Surrogate-model predictions

With ML-HSE06, we obtain for substitutional Sr on the Ga site next to B on the Ga sublattice in zinc-blende GaAs a binding energy (positive if they attract) (Fermi level at the conduction band's bottom) of 0.34 eV. Calculations on a complex of manganese in place of one gallium atom and a vacancy on the gallium site in zinc-blende GaP with ML-predicted HSE06 yield a neutral binding energy of 0.34 eV. With estimated DFT-HSE06, we obtain for In on a lattice site neighboring an interstitial vanadium atom in Si a binding energy (positive if they attract) (between neutral defects) of 1.54 eV. Calculations on Sr on Ga's site next to interstitial Co in β-Ga2O3 with ML-HSE06 yield a Fermi-level-dependent binding energy at mid-gap of 0.92 eV. With ML-predicted HSE06, we obtain for K occupying one Y site with substitutional Ti on the Y site as its nearest neighbour in cubic Y2O3 in Ia-3 a complex binding energy for total charge -2 of 0.42 eV. With estimated HSE06, we obtain for Al on Si's site next to a vacancy of Si in quartz (SiO2) in P3221 an equilibrium binding energy at the conduction band's bottom of -2.17 eV. With estimated HSE06, we obtain for substitutional F on the C sublattice beside B replacing a Si atom in 4H-SiC in P63mc a complex binding energy, B_Si(-1) + F_C(+1) → B_Si–F_C(0) of 1.64 eV. Calculations on the nearest-neighbour pair of the Ni-on-C substitution and an extra H atom between lattice sites in cubic diamond (C) with surrogate HSE06 yield a binding energy of the complex formed via Ni_C(0) + H_i(+1) → Ni_C–H_i(+1) of 1.91 eV. Calculations on Sc substituting for Sn in the first coordination shell of Mg at a site normally held by Sn in α-SnO in P4/nmm with ML-predicted HSE06 yield a binding energy of the neutral pair of 0.27 eV. Calculations on Mg occupying one Zr site and one Nb atom in place of a host Zr atom on neighbouring sites in monoclinic ZrO2 with ML-estimated HSE06 yield a E_B (neutral) of 2.46 eV. With estimated HSE06, we obtain for Ba on Hf's site next to interstitial Ni in monoclinic HfO2 a pair binding energy (Ba_Hf(-2) + Ni_i(+2) → Ba_Hf–Ni_i(0)) of 1.47 eV. Calculations on P at a site normally held by Ga paired with one Te atom in place of a host Sb atom at nearest-neighbour distance in zinc-blende GaSb with ML-predicted HSE06 yield a neutral binding energy of 0.55 eV.